Learned estimates of DFT results for real and hypothetical materials (not calculations)

ML-r²SCAN and r²SCAN+rVV10 predicts that KSrP (P-62m) has an electronic permittivity of 6.0.
ML-HSE06 gives Be3(UO4)2·2H2O (C2/c) an electronic permittivity of 3.3.
ML-r2SCAN predicts that yttrium hydride oxide (YHO) (R-3m) has an electronic permittivity by r2SCAN of 4.4.
ML-r2SCAN gives RbAsTeS6 (P21) an electronic permittivity by r2SCAN of 5.4.
ML-HSE06 predicts that K5AlO4 (Pca21) has an electronic permittivity of 2.5.
ML-r²SCAN+U+rVV10 and HSE06 gives NbH4Mn3O7 (P-1) an electronic permittivity of 3.7.
ML-HSE06 predicts that SeVF6 (R-3) has an electronic permittivity of 2.8.
ML-r2SCAN gives BaMg2AsP (P3m1) an electronic permittivity of 7.6.
ML-HSE06 gives MnZrO4 (I41md) an electronic permittivity of 6.1.
ML-HSE06 predicts that Rb2KInF6 (Fm-3m) has an electronic permittivity of 2.0.
ML-HSE06, on the structure from r²SCAN+U gives Cu4Co3AlO8 (R-3m) an electronic permittivity of 6.3.
ML-HSE06 gives Ga5Al3As8 (P-4) an electronic permittivity of 10.
ML-r2SCAN predicts that ordered In0.25Ga0.75P (P-43m) has an electronic permittivity of 9.
ML-r²SCAN+U+rVV10 and HSE06 gives CrSiF6·4H2O (P21/c) an electronic permittivity of 2.0.
ML-r2SCAN predicts that CdTiO3 (P21/m) has an electronic permittivity by r2SCAN of 4.2.
ML-r2SCAN gives ordered Ra2Sn0.5Ge0.5F8 (P21) an electronic permittivity of 2.3.